Machine-learning estimates, not calculations

Compound; Space group; Case; Functional; Result
α-Al2O3; -; Ca in place of one Al atom paired with a Hf atom occupying an Al site; surrogate HSE06; energy lowering upon pairing, Ca_Al(-1) + Hf_Al(-1) → Ca_Al–Hf_Al(-2) -0.01 eV
zircon-type ZrSiO4; -; F_O-Re_Zr complex; ML-predicted HSE06; binding energy for F_O(-1) + Re_Zr(-2) → F_O–Re_Zr(-3) 0.51 eV
wurtzite ZnO; -; complex of a P atom occupying a Zn site and Sn substituting for Zn; ML-estimated HSE06; binding energy of the pair in charge state +5 -2.17 eV
sinoite (Si2N2O); -; Cl_N-Fe_Si complex; estimated HSE06; binding energy of the complex formed via Cl_N(+1) + Fe_Si(-1) → Cl_N–Fe_Si(0) 3.08 eV
α-quartz SiO2; -; substitutional Ga on the Si sublattice paired with Sc at a Si site; estimated HSE06; Fermi-level-dependent binding energy at mid-gap -1.21 eV
zinc-blende GaP; -; Ti on the Ga sublattice as a nearest neighbour of Ga at an interstitial site; surrogate HSE06; complex binding energy, Ti_Ga(0) + Ga_i(+1) → Ti_Ga–Ga_i(+1) 0.71 eV
cubic Y2O3; Ia-3; iron replacing an yttrium atom next to a potassium interstitial; surrogate HSE06; complex binding energy for total charge -2 1.05 eV
bixbyite In2O3; Ia-3; one F atom in an interstitial position adjacent to the Li_i defect; surrogate HSE06; binding energy (positive if they attract) (between neutral defects) 2.32 eV
tetragonal SrTiO3; -; complex of a Ti vacancy and a N_i interstitial; estimated HSE06; energy released by the reaction v_Ti(-4) + N_i(+1) → v_Ti–N_i(-3) 1.33 eV
zinc-blende GaAs; -; cobalt interstitial next to a Mn_i interstitial; ML-estimated HSE06; binding energy (positive if they attract) (Fermi level at mid-gap) 0.11 eV
α-GaN; -; V_Ga-V_Ga complex; estimated HSE06; binding energy (positive if they attract) (v_Ga(-2) + v_Ga(-2) → v_Ga–v_Ga(-4)) -0.75 eV
HfZrO4; Pc; vacancy left by a missing Hf atom as a nearest neighbour of Zn on the Zr sublattice, an ordered alloy; surrogate HSE06; binding energy for Zn_Zr(-1) + v_Hf(0) → Zn_Zr–v_Hf(-1) 1.05 eV
wurtzite AlN; -; Ga_Al-Lu_Al pair; surrogate HSE06; energy gain upon Ga_Al(0) + Lu_Al(0) → Ga_Al–Lu_Al(0) -0.02 eV
4H-SiC; -; Se at a site normally held by C with the C_Si substitutional defect as its nearest neighbour; ML-estimated HSE06; charge-conserving binding energy for C_Si(0) + Se_C(+1) → C_Si–Se_C(+1) 1.82 eV
cubic diamond (C); -; first-neighbour pair formed by Zn on the C sublattice and one P atom in place of a host C atom; surrogate HSE06; binding energy (positive if they attract) (between neutral defects) 4.34 eV
zinc-blende InP; -; nearest-neighbour configuration of Al at a site normally held by In and Sn substituting for In; estimated HSE06; binding energy in the neutral charge state -0.02 eV